ML estimates for real and hypothetical materials (not simulated directly)

Within ML-r²SCAN+rVV10, SrCN2 (11-20) (R-3m) on a FeSi (110) (P213) substrate is found to have a shortest distance across of 1.81 Å.